Estimates, from a fitted model

Columns: ML-estimated Young's modulus E [GPa]; ML-estimated incompressibility [GPa]
EuLa3S6 is 84, 78
NiTa is 213, 210
NiTiAs is 190, 151
Nd2Yb2Lu2Si6O21 is 181, 146
Ti0.38Ta0.53Hf0.0045V0.0855C is 509, 290
Zr0.87Y0.13O1.926 is 215, 180
Pt5.3Ni0.7 is 204, 278
ZrGe is 192, 130
CuCaBiO3 is 74, 59
NbSi0.087C0.783 is 390, 258
Mn3.16Ge0.84N0.86 is 188, 125
Hf0.952Ti0.048Si is 250, 156
SrTaAg2 is 67, 69
Ti0.96Hf0.04Ni1.024Sn is 168, 127
SnGd2C is 103, 71
Er0.6003Fe0.0667Yb0.667Lu0.667Si2O7 is 187, 156
Zn10Cs7AsS15 is 40.5, 31.0
Ni6V7 is 213, 189
RuNiCr is 302, 226
Sc0.3Yb1.7Si2O7 is 191, 153
NO2B2 is 84, 42.4
orthorhombic MoPt2B4 (Immm) is 303, 285
Co0.98Pt0.02 is 210, 192
SrZrSe3 is 71, 61